Learned estimates of DFT results for known or invented materials (not simulated directly).

When K$_2$SeO$_3$ in P$\bar{3}$ is calculated with ML-HSE06, the predicted E$_g$ is 5.72 eV.